ML estimates (not first-principles results).

ML-r²SCAN with HSE06 band edges predicts that V on Sr's site in SrV2O6 (Fdd2) (in the growth that favours it most) (remark: further charges may be stable) has a formation energy with Fermi level in mid gap of 0.93 eV.

ML-r²SCAN with HSE06 band edges gives Sr(Cs) in hexagonal Cs₆P₄W (P6₃mc, no. 186) (growth conditions giving the lowest defect formation energy) (remark: further charges may be stable) a formation energy with Fermi level in mid gap of 0.45 eV.

ML-r²SCAN with HSE06 band edges predicts that Mg(Sc) in tetragonal scandium orthoarsenate (I4₁/amd, no. 141) (growth conditions giving the lowest defect formation energy) (remark: further charges may be stable) has a formation energy with Fermi level in mid gap of 0.43 eV.

ML-r²SCAN+rVV10 with HSE06 band edges predicts that V(S) in monoclinic CrKP₂S₄Se₃ (C2, no. 5) (growth conditions giving the lowest defect formation energy) (remark: further charges may be stable) has a formation energy with Fermi level in mid gap of 0.80 eV.

ML-r²SCAN with HSE06 band edges predicts that Oᵢ in monoclinic scandium orthoaluminate (C2/m, no. 12) (growth conditions giving the lowest defect formation energy) (remark: further charges may be stable) has a formation energy with Fermi level in mid gap of 2.24 eV.

an ML model of the study of a defect (r²SCAN, against HSE06's band edges, with one trapped carrier's self-interaction removed) gives interstitial H in TaON (C2/m) (remark: further charges may be stable) a defect's formation energy in mid-gap, under the growth that favours it of 0.12 eV.

ML-r²SCAN+rVV10 with HSE06 band edges gives Ce(B) in orthorhombic B₄CeCr₃S₁₂ (Pna2₁, no. 33) (growth conditions giving the lowest defect formation energy) (remark: further charges may be stable) a formation energy with Fermi level in mid gap of 2.87 eV.

ML-r²SCAN+rVV10 with HSE06 band edges predicts that Se(Ga) in rhombohedral BiGaSe₃ (R3m, no. 160) (growth conditions giving the lowest defect formation energy) (remark: further charges may be stable) has a formation energy with Fermi level in mid gap of 0.89 eV.

ML-r²SCAN with HSE06 band edges predicts that P(S) in orthorhombic ordered AgSn₀.₅Ge₀.₅S₂ (Pmn2₁, no. 31) (growth conditions giving the lowest defect formation energy) (remark: further charges may be stable) has a formation energy with Fermi level in mid gap of 0.88 eV.

ML-r²SCAN with HSE06 band edges gives Hᵢ in tetragonal potassium monouranate (I4/mmm, no. 139) (growth conditions giving the lowest defect formation energy) (remark: further charges may be stable) a formation energy with Fermi level in mid gap of 0.39 eV.

ML-r²SCAN+rVV10 with HSE06 band edges gives Hᵢ in orthorhombic strontium thioindate (Fddd, no. 70) (growth conditions giving the lowest defect formation energy) (remark: further charges may be stable) a formation energy with Fermi level in mid gap of 1.30 eV.

ML-r²SCAN+rVV10 with HSE06 band edges gives V(Cu) in orthorhombic AuCuLa₂S₄ (Pnma, no. 62) (growth conditions giving the lowest defect formation energy) (remark: further charges may be stable) a formation energy with Fermi level in mid gap of -0.07 eV.